Surrogate-model predictions

We ran ML-estimated HSE06 on Au migration by the interstitial mechanism in YOF (space group R-3m) (rhombohedral, charge +1) and found that its migration barrier is 1.17 eV.

When the complex formed by K substituting for Sc and N substituting for O in bixbyite scandium oxide is calculated with ML-estimated HSE06, the binding energy (positive if they attract) (K_Sc(0) + N_O(+3) → K_Sc–N_O(+3)) is 2.89 eV.

We ran estimated r2SCAN on diffusion of interstitial Cr in orthorhombic disilicon dinitride oxide (space group No. 36) (+3 charge state) and found that its migration barrier is 0.72 eV.

We ran ML-predicted r2SCAN on diffusion of interstitial Sb in α-quartz silica (space group No. 154) (+5 charge state) and found that its migration barrier is 1.4 eV.

When K on La's site next to Sc on Al's site in rhombohedral LaAlO3 (space group R-3c) is calculated with ML-estimated HSE06 (remark: shallow levels aren't counted), the transition level above valence band (+1/0) is 0.28 eV.

We ran estimated HSE06 on the complex formed by Te substituting for O and interstitial Cu in monoclinic hafnium oxide and found that its binding energy (positive if they attract) (Fermi level at the conduction band's bottom) is 0.71 eV.

We ran ML-estimated HSE06 on Mg on Si's site next to Zn on Si's site in 4H-SiC (space group P63mc) and found that its binding energy (positive if they attract) (Mg_Si(0) + Zn_Si(-1) → Mg_Si–Zn_Si(-1)) is 0.39 eV.

When the complex formed by substitutional Al and interstitial Co in diamond-cubic germanium is calculated with ML-estimated HSE06, the binding energy (positive if they attract) (between neutral defects) is 1.24 eV.

When the complex formed by substitutional Cl and substitutional P in C (carbon) (space group No. 227) is calculated with estimated HSE06 (remark: shallow levels aren't counted), the transition level above valence band (0/-1) is 3.36 eV.

When F on As's site next to Sc on Ga's site in zinc-blende GaAs (space group F-43m) is calculated with surrogate HSE06 (remark: shallow levels aren't counted), the transition level above valence band (+2/0) is 0.64 eV.

When Ca-vacancy-assisted migration of Ca-site Lu in fluorite-type calcium fluoride (space group No. 225) (-1 charge state) is calculated with ML-estimated r2SCAN, the migration barrier is 2.43 eV.

When the complex formed by Y substituting for Hf and a Hf vacancy in ordered Hf0.5Zr0.5O2 (space group No. 7) (modeled as an ordered alloy) is calculated with ML-predicted HSE06, the binding energy (positive if they attract) (Y_Hf(-1) + v_Hf(-1) → Y_Hf–v_Hf(-2)) is 0.08 eV.